Learned estimates of DFT results:

With ML-HSE06, we obtain for interstitial As in Ba<sub>2</sub>Sr<sub>3</sub>Li<sub>5</sub>As<sub>5</sub> (barium strontium lithium arsenide) (#15) (remark: further charges may be stable) a transition level above valence band (+1/0) of 0.4 eV.
With ML-r2SCAN+rVV10, we obtain for a cubic TaN(100)/monoclinic AlGa<sub>3</sub>N<sub>4</sub>(010) [wurtzite (11-20)] stack (remark: this method failed a lab check) a work of separation of 2.2 J/m².
With ML-r2SCAN+rVV10, we obtain for a (010)-oriented MgInAsS surface (#31) an ionization potential of 5.4 eV.
Calculations on Sr<sub>11</sub>H<sub>10</sub>Ir<sub>2</sub>O<sub>3</sub> (#11) with ML-r2SCAN+rVV10 yield an electron effective mass of 1.3 m_e.
Calculations on YGe4N7 (Pmn21) with ML-HSE06 yield an estimated band gap of 3.8 eV.
Calculations on PrSiNi<sub>3</sub> (#143) with ML-r²SCAN yield a bulk modulus of 132 GPa.
Calculations on Cu(001) on LaPO4(001) (monazite structure) with ML-r2SCAN+rVV10 with HSE06 band edges yield an electron barrier of 3.1 eV.
With ML-r²SCAN, we obtain for intermetallic TiTaNb<sub>3</sub> (#12) (remark: without LO-TO splitting) a highest zone-center phonon of 243 cm-1.
Calculations on Ca2Bi2O5 (P-1) with ML-r²SCAN yield an electronic permittivity of 4.4.
With ML-r²SCAN, we obtain for Sc<sub>17</sub>Ir<sub>6</sub>AsO<sub>36</sub> (#1) a bulk modulus of 188 GPa.
Calculations on amorphous Sb29Ga12Se59 with ML-r²SCAN (remark: a learned potential made the glass) yield a static dielectric constant of 24.
With ML-HSE06, we obtain for amorphous Si72Al21Y7 oxynitride with 10% N (remark: a learned potential made the glass) an estimated gap with tail states of 5.1 eV.
With ML-r²SCAN, we obtain for glassy Si<sub>0.84</sub>Sr<sub>0.16</sub>O<sub>1.84</sub> (remark: a learned potential made the glass) an estimated gap with tail states of 4.4 eV.
Calculations on a film of WIr on Si(111) with ML-r²SCAN yield an interface energy of -0.1 J/m².
Calculations on glassy Si<sub>0.49</sub>Y<sub>0.37</sub>B<sub>0.14</sub>O<sub>1.745</sub> with ML-r²SCAN (remark: a learned potential made the glass) yield a static dielectric constant of 9.
Calculations on a Ti vacancy defect in Ca<sub>3</sub>Ti<sub>2</sub>O<sub>7</sub> (calcium titanium oxide) (#139) with ML-r2SCAN with HSE06 band edges (remark: further charges may be stable) yield a transition level above valence band (+1/0) of 1.1 eV.